Q: What does ML-r2SCAN with HSE06's shift give for a-Si0.58Al0.25Ba0.17Ox (remark: a learned potential made the glass; this method failed a lab check)?
A: The predicted optical gap E_opt from Tauc extrapolation is 6.48 eV.

Q: What does ML-r2SCAN with HSE06's shift give for amorphous Si82Mg18 oxynitride with 74% N (remark: a learned potential made the glass; this method failed a lab check)?
A: The predicted optical gap E_opt from Tauc extrapolation is 4.81 eV.

Task: estimate the ML-r2SCAN with HSE06's shift result for a-Hf0.28Al0.27La0.24Mg0.21Ox (remark: a learned potential made the glass; this method failed a lab check).
Answer: predicted optical gap E_opt from Tauc extrapolation 5.68 eV

Task: estimate the ML-r2SCAN with HSE06's shift result for a-Ge0.43S0.31As0.26 (remark: a learned potential made the glass; this method failed a lab check).
Answer: predicted optical gap E_opt from Tauc extrapolation 0.70 eV